crystal; method; remark; formation energy [eV/atom]
amorphous 78.6La₂O₃–21.4ZrO₂ (mol%); ML-r2SCAN+rVV10; a learned potential made the glass; -3.68
amorphous Fe₂₁Se₆₄S₁₅; ML-r2SCAN+rVV10; a learned potential made the glass; -0.17
amorphous 85HfO₂–9ZrO₂–6SiO₂ (mol%); ML-r2SCAN+rVV10; a learned potential made the glass; -3.68
amorphous La₀.₃₃Al₀.₃Ca₀.₁₉W₀.₁₈O₀.₇₁₉N₀.₆₃₇; ML-r2SCAN+rVV10; a learned potential made the glass; -2.34
amorphous Si₀.₆₁Ba₀.₁₉Al₀.₁₁B₀.₀₉OxNy (N/(N+O) = 0.46); ML-r2SCAN+rVV10; a learned potential made the glass; -2.14
amorphous 72.4ZnO–19.5TiO₂–8.1Y₂O₃ (mol%); ML-r2SCAN+rVV10; a learned potential made the glass; -2.35
amorphous Ta₄₈Co₃₁Ti₂₁; ML-r²SCAN; a learned potential made the glass; 0.01
amorphous Ca₆₁Ti₃₉; ML-r²SCAN; a learned potential made the glass; 0.24
amorphous In19Ge3Se66S12; ML-r2SCAN+rVV10; a learned potential made the glass; -0.24
amorphous Si₉₂H₈ (2.633 g/cm3); ML-r2SCAN+rVV10; a learned potential made the glass; 0.28
amorphous 72.9HfO₂–17.6Al₂O₃–9.4ZrO₂ (mol%); ML-r2SCAN+rVV10; a learned potential made the glass; -3.59
amorphous W83Ti10La7; ML-r²SCAN; a learned potential made the glass; 0.43